Approximate values from a learned model for real and hypothetical materials (not simulated directly):

tetragonal calcium nickel vanadium oxide Ca5Ni4V6O24 (space group I4122); ML-r2SCAN+U and HSE06; largest shear d 1.0 pC/N
CaBe2O3 (space group Cc); ML-r2SCAN meta-GGA; largest shear d 10 pC/N